# Learned estimates of DFT results

AlVBO4 (P42/mmc, no. 131); ML-r2SCAN+U; electron effective mass m*: 1.18 m_e
PrVO4 (P21/c); ML-r2SCAN+rVV10; electron effective mass m*: 4.5 m_e
Sr2Ta2O7 (Cmcm); ML-r2SCAN; electron effective mass m*: 0.90 m_e
CH5B9Br5Cs (P4/nmm, no. 129); ML-r2SCAN+rVV10; electron effective mass m*: 0.97 m_e
Ba3CaTh4N8 (R-3m, no. 166); ML-r2SCAN; electron effective mass m*: 0.41 m_e
C2H20CuLi2N6O22P6 (P-1, no. 2); ML-r2SCAN+U; electron effective mass m*: 32 m_e
HgAs2O6 (P-31m, no. 162); ML-r2SCAN+rVV10; electron effective mass m*: 0.241 m_e
Rb3K(TeO3)2 (P-3m1); ML-r2SCAN+rVV10; electron effective mass m*: 1.47 m_e
Rb4SnSiS6 (Cm, no. 8); ML-r2SCAN+rVV10; electron effective mass m*: 1.14 m_e
Li2TlHgF8 (I-4m2, no. 119); ML-r2SCAN; electron effective mass m*: 9.4 m_e
Na3LiIn4Ga4As4S8 (C2, no. 5); ML-r2SCAN, without spin-orbit coupling, over all directions; electron effective mass m*: 0.194 m_e
Ba2Ra2H4BrCl3 (Pm); ML-r2SCAN+rVV10; electron effective mass m*: 0.72 m_e
CaSn4(TaO4)6 (R-3, no. 148); ML-r2SCAN; electron effective mass m*: 1.36 m_e
NdBi3Pb3O9 (Cmce, no. 64); ML-r2SCAN+rVV10; electron effective mass m*: 0.52 m_e
BaAl2P2O7 (R32, no. 155); ML-r2SCAN; electron effective mass m*: 1.67 m_e
Sc2Bi18O15F30 (P-6m2, no. 187); ML-r2SCAN+U; electron effective mass m*: 0.91 m_e
Cs6K3Rb2Hg7Br3Cl22 (P-421c); ML-r2SCAN+rVV10; electron effective mass m*: 0.50 m_e
SrCuYTe3 (P21/m, no. 11); ML-r2SCAN+rVV10; electron effective mass m*: 0.42 m_e
Mn2Os(CN)6 (manganese hexacyanoosmate(II)) (P-31m, no. 162); ML-r2SCAN; electron effective mass m*: 1.45 m_e
K2TiF6 (potassium fluorotitanate) (P-3m1, no. 164); ML-r2SCAN+U; electron effective mass m*: 29 m_e
C9H10Cl2O (P-1, no. 2); ML-r2SCAN+rVV10; electron effective mass m*: 5.4 m_e
Sr2HoMn3Nb2Pb2O13 (P21/c); ML-r2SCAN; electron effective mass m*: 1.31 m_e
CsYMgO3 (Cmcm); ML-r2SCAN; electron effective mass m*: 0.46 m_e
NaPb (I41/acd, no. 142); ML-r2SCAN; electron effective mass m*: 0.233 m_e